# Machine-learning estimates

According to ML-r2SCAN+rVV10, the 1L MoS<sub>2</sub>/Ti(10-10) interface has a unrelaxed work of separation of 4.26 J/m².
At the ML-r2SCAN+rVV10 level, the 1L HfS<sub>2</sub>/In(101) interface shows a unrelaxed work of separation of 0.50 J/m².
At the ML-r2SCAN+rVV10 level, the 1L h-BN/TiTe<sub>2</sub> interface shows a unrelaxed work of separation of 0.25 J/m².
According to ML-r2SCAN+rVV10, the 1L MoSi<sub>2</sub>N<sub>4</sub>/TaS<sub>2</sub> interface has a unrelaxed work of separation of 0.32 J/m².